Surrogate-model predictions

monoclinic HfO2, tantalum at a hafnium site next to titanium replacing a hafnium atom; ML-estimated HSE06 (remark: shallow levels aren't counted); +1/0 charge-state transition energy above the VBM 3.48 eV